Task: estimate the ML-HSE06 with spin–orbit coupling result for Si/Si0.78125Ge0.21875 on Si0.25Ge0.75(001) (remark: this method failed a lab check).
Answer: barrier height for holes going from the first layer to the second layer -0.10 eV

Task: estimate the ML-HSE06 with spin–orbit coupling result for the junction between In$_x$Ga$_{1-x}$P (x = 0.1875) and Zn$_x$Mg$_{1-x}$Se (x = 0.875), (001) orientation, at the in-plane lattice constant of GaAs (remark: this method failed a lab check).
Answer: barrier height for holes going from the first layer to the second layer 0.61 eV

Q: What does ML-HSE06 with spin–orbit coupling give for the junction between InAs and Al$_{0.25}$Ga$_{0.75}$As$_{0.75}$Sb$_{0.25}$, (001) orientation, at the in-plane lattice constant of InP (remark: this method failed a lab check)?
A: The barrier height for holes going from the first layer to the second layer is -0.04 eV.

Task: estimate the ML-HSE06 with spin–orbit coupling result for the junction between AlAs$_{1-x}$P$_x$ (x = 0.3125) and AlP, (001) orientation, at the in-plane lattice constant of Al$_{0.75}$Ga$_{0.25}$P (remark: this method failed a lab check).
Answer: barrier height for holes going from the first layer to the second layer 0.54 eV

Task: estimate the ML-HSE06 with spin–orbit coupling result for the junction between In$_{0.125}$Al$_{0.5}$Ga$_{0.375}$As and In$_{0.375}$Ga$_{0.625}$As$_{0.3125}$P$_{0.6875}$, (001) orientation, at the in-plane lattice constant of InP (remark: this method failed a lab check).
Answer: barrier height for holes going from the first layer to the second layer -0.04 eV

Q: What does ML-HSE06 with spin–orbit coupling give for the junction between AlAs$_{1-x}$P$_x$ (x = 0.125) and Si$_{1-x}$Sn$_x$ (x = 0.0625), (001) orientation, at the in-plane lattice constant of GaAs (remark: this method failed a lab check)?
A: The barrier height for holes going from the first layer to the second layer is -0.61 eV.

Task: estimate the ML-HSE06 with spin–orbit coupling result for the junction between In$_x$Ga$_{1-x}$As (x = 0.125) and AlAs, (001) orientation, at the in-plane lattice constant of InAs (remark: this method failed a lab check).
Answer: barrier height for holes going from the first layer to the second layer 0.50 eV

Q: What does ML-HSE06 with spin–orbit coupling give for the junction between Al$_{0.8125}$Ga$_{0.1875}$As$_{0.5}$P$_{0.5}$ and In$_{0.1875}$Al$_{0.8125}$As$_{0.4375}$P$_{0.5625}$, (110) orientation, at the in-plane lattice constant of Ge (remark: this method failed a lab check)?
A: The barrier height for holes going from the first layer to the second layer is 0.06 eV.

Q: What does ML-HSE06 with spin–orbit coupling give for In0.125Ga0.875As0.9375Sb0.0625/GaAs0.4375Sb0.5625 on InP(001) (remark: this method failed a lab check)?
A: The barrier height for holes going from the first layer to the second layer is -0.25 eV.

Q: What does ML-HSE06 with spin–orbit coupling give for Ge0.875Sn0.125/Zn0.3125Cd0.6875S on Si0.75Ge0.25(001) (remark: this method failed a lab check)?
A: The barrier height for holes going from the first layer to the second layer is 2.20 eV.

Task: estimate the ML-HSE06 with spin–orbit coupling result for the junction between In$_x$Ga$_{1-x}$As (x = 0.3125) and AlAs$_{1-x}$Sb$_x$ (x = 0.1875), (001) orientation, at the in-plane lattice constant of In$_{0.25}$Al$_{0.75}$As (remark: this method failed a lab check).
Answer: barrier height for holes going from the first layer to the second layer 0.30 eV

Q: What does ML-HSE06 with spin–orbit coupling give for the junction between GaAs and GaP$_{1-x}$Sb$_x$ (x = 0.75), (001) orientation, at the in-plane lattice constant of AlAs$_{0.125}$Sb$_{0.875}$ (remark: this method failed a lab check)?
A: The barrier height for holes going from the first layer to the second layer is -0.17 eV.